# ML estimates for real and hypothetical materials

Si0.15625Ge0.84375/Si0.53125Ge0.46875 on Si0.75Ge0.25(001); ML-HSE06 + SOC (remark: this method failed a lab check); conduction band offset E_c(Si0.53125Ge0.46875) − E_c(Si0.15625Ge0.84375) -0.15 eV
BGaH3LiO10P2 (C2/c); ML-r2SCAN meta-GGA; electron effective mass m* 0.55 m_e
BGeRu2Ta2 (P1), Ta–Ru antisite pair, charge: 0; ML-r2SCAN meta-GGA; energy required to interchange two atoms on nearby lattice sites 0.72 eV
CCaKO3 (P21/c), K vacancy, growth conditions most conducive to defect formation; ML-r2SCAN with HSE06 band edges (remark: further charges may be stable); ΔH_f (E_F = E_VBM + E_g/2) -0.58 eV
aluminum antimonide/Cd0.5Mg0.5S heterojunction grown on InP(001); ML-HSE06 + SOC (remark: this method failed a lab check); valence band offset E_v(AlSb) − E_v(Cd0.5Mg0.5S) 2.30 eV
β-Al0.5In0.25Ga1.25O3/β-AlIn0.5Ga0.5O3 on β-AlGaO3(001); an ML model of a dielectric-dependent hybrid + SOC (remark: this method failed a lab check); conduction band offset E_c(β-AlIn0.5Ga0.5O3) − E_c(β-Al0.5In0.25Ga1.25O3) -0.12 eV
InSc2Te4 (Cmcm); ML-r2SCAN meta-GGA; formation enthalpy -1.07 eV per atom
AsPd5Zr (P4/mmm); ML-r2SCAN meta-GGA; plasma frequency 2.83 eV